Estimates, from a fitted model

For each compound: ML-estimated static dielectric constant; ML-estimated Young modulus [GPa]; ML-estimated bulk modulus K [GPa]; ML-estimated Debye temperature [kelvins]; ML-estimated total thermal conductivity [W/(m K)]
TiTaBr7O | 7.9 18.4 11.4 130 0.69
SnHoSbO6 | 12.7 199 165 460 8.5
ZnK4O3 | 8.7 39.6 37.6 290 2.08
SrHo4ZrO9 | 19.5 200 147 440 1.69
K0.8Na1.2MgC2O6 | 6.5 82 59 490 2.41
CSCl | 4.40 13.6 9.5 190 2.13
CaMoSO6 | 9.4 57 44.2 330 2.00
Ni0.2Cu0.8Cr2O4 | 12.2 175 163 510 6.4
RhGdBa3O6 | 17.0 128 107 330 1.39
TaZrNdO6 | 31.9 195 153 440 2.60
Nd4MgOS6 | 19.8 100 82 300 1.37
MgGeTi3S9 | 19.5 65 48.1 330 1.30
C22H12S2.4Se1.6 | 3.99 12.2 11.0 230 3.09
EuBa2AsO6 | 19.4 139 111 360 3.35
TeI2 | 12.2 19.4 13.0 110 0.85
Mn3SiO5 | 10.3 128 131 510 3.47
Zn2BaO3 | 17.3 125 111 380 2.70
CdAlKO3 | 9.1 89 81 370 3.21
Sc2WO6 | 29.5 234 190 560 8.2
Zr2La2Te2O5 (I4/mmm) | 26.7 99 70 290 2.66
CsDyNb2O7 | 49.7 130 89 360 1.05
ReFeSr3O6 | 13.9 155 126 390 2.17
LiClO7K6 | 7.1 32.4 31.5 300 1.05
Zr0.97Se1.5O0.5 | 24.2 80 58 260 3.61
Li3.95Na0.05WO5 | 14.4 139 90 490 2.50
NiSr2Ge2O7 | 9.1 98 94 400 2.51
Be0.24Mg0.76O | 9.7 301 165 930 19.5
SrHf0.1Ti0.9O3 | 273 264 168 500 6.6
Zn2Mg2TeSeO2 | 9.4 67 73 290 2.67
SrTeMoO6 | 13.5 71 57 300 1.50
BiSbSe4 | 73 36.5 33.9 160 0.77
Ba0.07Sr0.93TiO3 | 408 262 168 500 7.2